Estimated by a model fitted to DFT

surrogate r2SCAN+rVV10 predicts that a FeRh (100) (Pm-3m)/ZrTe2 (0001) (P-3m1) junction has a work of separation (WoS) of 1.6 J/m². surrogate r2SCAN+rVV10 predicts that a FePt (100) (P4/mmm)/Sc2S3 (001) (Fddd) junction (remark: this method failed a lab check: work of separation) has a work of separation (WoS) of 1.7 J/m².